Estimates for ideal, clean interfaces

estimated r2SCAN+rVV10 run on Fd-3m HfW2(110) on F-43m SiC(110) (remark: this method failed a lab check: work of separation) finished: ideal work of separation = 4.76 J m-2
estimated r2SCAN+rVV10 run on cubic LaRu2(100)/orthorhombic Ni2Ge(001) finished: ideal work of separation = 3.63 J m-2
estimated r2SCAN+rVV10 run on NiGe(111) covered by CuZn(110) (remark: this method has passed no lab check, and failed one on pairs that react) finished: ideal work of separation = 2.3 J m-2
estimated r2SCAN+rVV10 run on orthorhombic SrSnO3(101)/cubic SrO(100) finished: ideal work of separation = 1.21 J m-2
estimated r2SCAN+rVV10 run on C15 LuIr2(110)/cubic SiC2N4(110) (remark: this method failed a lab check: work of separation) finished: ideal work of separation = 1.03 J m-2
estimated r2SCAN+rVV10 run on orthorhombic HfSi(001)/orthorhombic NiGe(101) finished: ideal work of separation = 3.15 J m-2
estimated r2SCAN+rVV10 run on tetragonal BAsO4(100)/cubic SnF3(100) finished: ideal work of separation = 0.44 J m-2
estimated r2SCAN+rVV10 run on Fm-3m DyH2(110) on Pm-3m FeNi3(110) finished: ideal work of separation = 3.06 J m-2